## crystalline TiC on ZrO<sub>2</sub>, with 2 interfacial O atoms per nm²
ML-DFT (r2SCAN) results
remark: a learned potential made the glass
unrelaxed interfacial separation energy per unit area: 4.6 J/m²

## Pnma Ca2Ge(100) on P-43m Cu3NbSe4(110)
ML-r²SCAN+rVV10 with HSE06 band edges results
valence band lineup (Ca<sub>2</sub>Ge measured from Cu<sub>3</sub>NbSe<sub>4</sub>): 1.7 eV

## YCuO<sub>2</sub> [R-3m, no. 166], H at an interstitial site
ML-DD-RSH-CAM results
remark: further charges may be stable
(-/0) level relative to the valence band maximum: 3.0 eV

## Na<sub>2</sub>Li<sub>2</sub>HgTeO<sub>6</sub> [C2, no. 5]
ML-DFT (r2SCAN) results
predicted bandgap: 2.1 eV

## SnSb<sub>2</sub>Te<sub>4</sub> [R3m, no. 160], vanadium-for-Sn substitution
ML-hybrid DFT (HSE06) results
remark: further charges may be stable
(-/0) level relative to the valence band maximum: 0.3 eV

## HfMg2In4BiI15 [Pmc21], (110) surface
ML-r²SCAN+rVV10 results
γ<sub>surf</sub>: 0.2 J/m²

## film of Sn(100) on HfGeO<sub>4</sub>(001)
ML-r²SCAN+rVV10 with HSE06 band edges results
Φ<sub>Bn</sub>: 1.6 eV

## La0.5Bi0.5Ga0.25Sc0.75O3/La0.5Bi0.5Sc0.5Lu0.5O3 on SrZrO3(001)
an ML model of a dielectric-dependent hybrid with spin–orbit coupling results
remark: this method failed a lab check
valence band lineup (La<sub>0.5</sub>Bi<sub>0.5</sub>Ga<sub>0.25</sub>Sc<sub>0.75</sub>O<sub>3</sub> measured from La<sub>0.5</sub>Bi<sub>0.5</sub>Sc<sub>0.5</sub>Lu<sub>0.5</sub>O<sub>3</sub>): -0.1 eV

## ZrSiS(001)/BaWO<sub>4</sub>(001) interface
ML-r²SCAN+rVV10 with HSE06 band edges results
remark: this method failed a lab check
Φ<sub>Bn</sub>: 2.1 eV

## Sr<sub>6</sub>ScGa(AlO<sub>3</sub>)<sub>6</sub> (31-42) surface [R-3, no. 148], from the bulk band edges
ML-DFT (r2SCAN) results
ionization potential (IP): 6.2 eV

## MgS<sub>2</sub> [Pa-3, no. 205]
ML-DD-r²SCANH with spin-orbit coupling results
predicted bandgap: 4.2 eV

## Ti [P6<sub>3</sub>/mmc, no. 194], dilute-limit Au incorporation
ML-DFT (r2SCAN) results
solution energy E<sub>sol</sub> (elemental solute reference): -0.9 eV

## CuNbO<sub>4</sub> (42-1) surface [C2/m, no. 12]
ML-RPBE results
adsorption energy of CH<sub>3</sub> calculated with the RPBE functional: -0.2 eV

## CsLa<sub>6</sub>Ta<sub>11</sub>WO<sub>40</sub> (01-1) surface [P-1, no. 2]
ML-DFT (r2SCAN) results
γ<sub>surf</sub>: 0.4 J/m²

## RbMgAsO4 [R-3]
ML-DFT (r2SCAN) results
isotopically pure average lattice thermal conductivity at 300 K (r2SCAN, BTE): 3.2 W/m-K

## Ca<sub>10</sub>Ga<sub>6</sub>Ge<sub>13</sub>N<sub>30</sub> [P1, no. 1]
ML-DFT (r2SCAN) results
m<sub>h</sub>*: 3.1 m_e